Rough figures, taken from calculations and perturbed at random.

With the approximate DFT-HSE06 functional, the (+/0) charge transition level above the VBM for the La–Ti complex (La(Hf)–Ti(Hf)) in hafnon (HfSiO4) works out to about 0.50 eV.
For the pairing energy for (F(O)-Si(Y))^{2+} formed from F(O)^{+} + Si(Y)^{+} (energy cost of separating the pair) for the F–Si complex (F(O)–Si(Y)) in cubic Y2O3, the approximate PBE0 value is about 0.31 eV.
For a boron–nitrogen divacancy (Va(B)–Va(N)) in h-BN (remark: v_B can rearrange into a lower defect), approximate DFT-r2SCAN gives the pairing energy for (Va(B)-Va(N))^{0} formed from Va(B)^{-} + Va(N)^{+} (energy cost of separating the pair) as 4.28 eV.
Our approximate DFT-r2SCAN estimate of the dopant energy at the interface relative to that in bulk In0.5Ga0.5As for C in place of As or P at the interface of In0.5Ga0.5As on InP(001) (1.43×10¹⁴ per cm²) is about 0.10 eV.
The approximate DFT-HSE06 prediction for the pairing energy for neutral pair from neutral constituents (energy cost of separating the pair) of O on N's site next to Zr on Al's site in wurtzite AlN (P63mc) is about 1.03 eV.
Approximate DFT-r2SCAN (0/2−) charge transition level above the VBM for the Al–Na complex (Al(Si)–Na(i)) in alpha-quartz SiO2 (P3_221) (remark: the host may rearrange around Al_Si–Na_i(-2); some electrons of Al_Si–Na_i(-2) may be the host's own): 6.8 eV.
The pairing energy for (Va(Ti)-H(i))^{+} formed from Va(Ti)^{0} + H(i)^{+} (energy cost of separating the pair) for a vacancy of Ti next to interstitial H in tetragonal SrTiO3 (I4/mcm) (remark: sensitive to the host's soft mode; the perfect host can distort, which the reference lacks; the host may rearrange around v_Ti–H_i(+1); the host may rearrange around v_Ti(0); v_Ti can rearrange into a lower defect), according to approximate DFT-HSE06, is 0.9 eV.
